Predictions of a model fitted to DFT.

ML-r²SCAN+rVV10 with HSE06 band edges gives Bi₂O₂S (021) covered by SrMg (110) (remark: this method failed a lab check) a φ_Bn of -0.69 eV.

ML-r²SCAN+rVV10 with HSE06 band edges gives cubic ZrO₂ (111) covered by CrO₂ (100) (remark: this method failed a lab check) a φ_Bn of 3.27 eV.

ML-r²SCAN+rVV10 with HSE06 band edges gives AlP (110) covered by Mo₂C (010) (remark: this method failed a lab check) a φ_Bn of 0.80 eV.

ML-r²SCAN+rVV10 with HSE06 band edges predicts that ThS₂ (001) covered by HfRu (110), lattice match 2 (remark: this method failed a lab check) has a φ_Bn of -0.09 eV.

ML-r²SCAN+rVV10 with HSE06 band edges gives Fm-3m Co2FeGa(110) on Pm-3m BaSnO3(110) (remark: this method failed a lab check) a φ_Bn of -0.47 eV.

ML-r²SCAN+rVV10 with HSE06 band edges predicts that cubic ZrO₂ (111) covered by Cu (100), lattice match 2 (remark: this method failed a lab check) has a φ_Bn of 1.18 eV.

ML-r²SCAN+rVV10 with HSE06 band edges predicts that MgCN₂ (112̄0) covered by TaB₂ (101̄1), lattice match 4 (remark: this method failed a lab check) has a φ_Bn of 2.37 eV.

ML-r²SCAN+rVV10 with HSE06 band edges predicts that Rb₂S (110) covered by hexagonal Co (0001), lattice match 2 (remark: this method failed a lab check) has a φ_Bn of 0.35 eV.